# Surrogate-model predictions for known or invented materials (not simulated directly)

| Formula | Method | Remark | Predicted Tauc gap [eV] |
|---|---|---|---|
| amorphous Zr57La43 oxide | ML-r2SCAN with HSE06's shift | a learned potential made the glass; this method failed a lab check | 5.2 |
| Ge–Si–Te–Se glass (11 at.% Ge, 28 at.% Si, 53 at.% Te and 8 at.% Se) | ML-r2SCAN with HSE06's shift | a learned potential made the glass; this method failed a lab check | 1.1 |
| Ge–Te–Se glass (3 at.% Ge, 73 at.% Te and 24 at.% Se) | ML-r2SCAN with HSE06's shift | a learned potential made the glass; this method failed a lab check | 0.6 |
| amorphous Al80Hf10Y10 oxynitride with 44% N | ML-r2SCAN with HSE06's shift | a learned potential made the glass; this method failed a lab check | 4.2 |
| amorphous Al50Hf31Y19 oxide | ML-r2SCAN with HSE06's shift | a learned potential made the glass; this method failed a lab check | 5.8 |
| Si-Zr-O-N glass (cation ratio Si:Zr = 91:9, N/(N+O) = 0.1) | ML-r2SCAN with HSE06's shift | a learned potential made the glass; this method failed a lab check | 5.3 |
| glassy Ta–Ga–Ag (53 at.% Ta, 36 at.% Ga and 11 at.% Ag) | ML-r2SCAN with HSE06's shift | a learned potential made the glass; this method failed a lab check | 2.5 |
| Si-B-O-N glass (cation ratio Si:B = 74:26, N/(N+O) = 0.48) | ML-r2SCAN with HSE06's shift | a learned potential made the glass; this method failed a lab check | 5.1 |